Provenance: each value below was estimated by a machine-learned model emulating the named method, and none was calculated or measured. Some random noise has been added.

Note on Br at a site normally held by Ge as a nearest neighbour of the As-on-Ge substitution in germanium: pair stabilization energy (energy saved by combining two neutral defects into a neutral complex) with ML-HSE06 is about 1.3 eV.
The short answer is that the ML-HSE06 trap binding energy (last interstitial only, all species neutral, positive if trapped) for a vacancy with one Mg on neighbouring lattice sites in Ge (Fd-3m) after capturing the Fe_i defect is 2.6 eV.
Result for the Tl(0001)/anti-rutile-type Ti2N(110) interface with 8.6e14 atoms/cm² of B (remark: this method has passed no lab check, and failed one on pairs that react), ML-r2SCAN+rVV10 level, interfacial work of separation: 1.76 J/m².
If ML-HSE06 is used for Si (Fd-3m) containing B at an interstitial site attached to the Be2V cluster (remark: all defects neutral), the resulting interstitial-to-cluster binding energy is about 4.67 eV.
For Be on the Si sublattice at an interface site in the Hf5Si3/SiGe(110) stack (remark: an idealized interface), the dopant segregation energy (positive if the dopant prefers the semiconductor interior to every interface site) at the ML-r2SCAN level of theory is -1.23 eV.
The ML-HSE06 pair stabilization energy (energy saved by combining two neutral defects into a neutral complex) for an interstitial Ni atom with the Ag_i defect as its nearest neighbour in SiGe, ordered as zinc blende (the real alloy is random) is about 0.9 eV.
Density functional theory with ML-r2SCAN puts the work of separation after relaxation for Al(111)/molybdenum disilicide-type MoSi2(101) with N at an areal density of 2.5 nm^-2 between film and substrate (remark: not checked against measurements) at 1.92 J/m2.
Evaluating the pair binding energy for a single Pd interstitial and one P atom in place of a host Ge atom on neighbouring sites in SiGe, ordered as zinc blende (the real alloy is random) (remark: all defects neutral) with ML-HSE06 gives 0.7 eV.
The binding energy (neutral pair relative to its separate neutral parts, positive if bound) for substitutional O on the Se site and an adsorbed Pd atom on neighbouring sites in monolayer MoSe2, according to ML-HSE06, is 0.7 eV.
